At the ML-r²SCAN level, TaMoN on AlN(0001) shows an interface energy of 0.6 J/m². According to ML-r²SCAN, the La<sub>8</sub>Ge<sub>5</sub>Sb (102) surface [I-4] has a work function of 2.9 eV. At the ML-r²SCAN level, MgAl2H [Pmc21] shows a bulk modulus of 62 GPa. According to ML-r²SCAN, amorphous Ge35Zn33Ga26Hf6 oxide (remark: a learned potential made the glass) has a static dielectric constant of 11. At the ML-r2SCAN with HSE06 band edges level, N on O's site in YBiO3 [Pnma] (in the growth that favours it most) (remark: further charges may be stable) shows a formation energy with Fermi level in mid gap of 2.7 eV. At the ML-HSE level, a (100) slab of MgTiO<sub>3</sub> (magnesium titanium oxide) [Pnma] (from the bulk band edges) shows an ionization energy of 8.0 eV. According to ML-r²SCAN, La2PdPt3 [Pmm2] has an estimated band gap of 0.0 eV. According to ML-HSE06 with spin–orbit coupling, AlAs0.0625Sb0.9375/Al0.3125Ga0.6875Sb on Cd0.375Mg0.625S0.125Se0.6875Te0.1875(001) (remark: this method failed a lab check) has an electron barrier from the first layer into the second of 0.0 eV.